Estimated by a model fitted to DFT

According to surrogate HSE06, substitutional magnesium on the zirconium sublattice next to a lithium interstitial in monoclinic ZrO2 (P21/c) has a neutral binding energy of 4.15 eV.